| crystal | method | remark | material density [g/cm³] |
|---|---|---|---|
| amorphous Al86Mo14 oxynitride with 22% N | ML-r²SCAN+rVV10 | a learned potential made the glass | 3.67 |
| Bi$_{0.63}$Ba$_{0.37}$O$_{1.315}$ glass | ML-r²SCAN+rVV10 | a learned potential made the glass | 6.97 |
| amorphous In63Si15W14Sn8 oxide | ML-r²SCAN+rVV10 | a learned potential made the glass | 6.26 |
| amorphous Al48Lu41Si11 oxide | ML-r²SCAN+rVV10 | a learned potential made the glass | 5.83 |
| Co$_{0.41}$In$_{0.33}$Si$_{0.09}$P$_{0.17}$ glass | ML-DFT (r2SCAN) | a learned potential made the glass | 7.45 |
| amorphous Mg71La29 oxide | ML-r²SCAN+rVV10 | a learned potential made the glass | 4.35 |
| Si$_{0.05}$Te$_{0.66}$Se$_{0.29}$ glass | ML-r²SCAN+rVV10 | a learned potential made the glass | 5.20 |
| Hf$_{0.63}$Lu$_{0.13}$Nb$_{0.13}$Ta$_{0.11}$O$_{2.055}$ glass | ML-r²SCAN+rVV10 | a learned potential made the glass | 8.61 |
| InBO$_{x}$N$_{y}$ glass (In:B = 85:15, O:N = 73:27) | ML-r²SCAN+rVV10 | a learned potential made the glass | 6.41 |
| amorphous Mo55B34Co5W6 | ML-DFT (r2SCAN) | a learned potential made the glass | 9.57 |
| glassy (La2O3)0.709(SiO2)0.291 | ML-r²SCAN+rVV10 | a learned potential made the glass | 5.82 |
| As$_{0.54}$Sb$_{0.29}$Se$_{0.17}$ glass | ML-r²SCAN+rVV10 | a learned potential made the glass | 5.33 |